# Learned estimates of DFT results for real and hypothetical materials (not simulated directly)

According to ML-r²SCAN, Ba3Al2O5Cl2 (P2_12_12_1, orthorhombic) has a ΘD of 325 K.